Machine-learning estimates for materials that may not exist (not first-principles results)

| Formula | Symmetry | Functional | Electron DOS effective mass [m0] |
|---|---|---|---|
| K2ZnSi2O6 | Cmc21 | ML-DFT (r2SCAN) | 0.5 |
| Cr2(PO4)Br | P21/c, No. 14 | ML-r2SCAN+U | 14 |
| Al2HfO5 | Cmcm, No. 63 | ML-DFT (r2SCAN) | 1.0 |
| K2Sc2As2O | I4/mmm | ML-DFT (r2SCAN) | 0.6 |
| PrHO | P4/nmm, No. 129 | ML-DFT (r2SCAN) | 0.8 |
| UGeBr6 | R-3, No. 148 | ML-r2SCAN+U | 6 |
| SrCaAl4S8 | Cccm, No. 66 | ML-r2SCAN+rVV10 | 0.8 |
| K2Mn3F8 | C2/m, No. 12 | ML-r2SCAN+U | 0.5 |